These calculated values have been blurred a little, so none is exact

{"formula": "monoclinic HfO2", "sg": "P21/c", "case": "complex of substitutional F on the O site and the Hf vacancy at nearest-neighbour separation", "xc": "approximate HSE06", "remark": "the host may rearrange around F_O–v_Hf(0); the host may rearrange around v_Hf(0)", "binding energy with pair and constituents neutral [eV]": 4.65}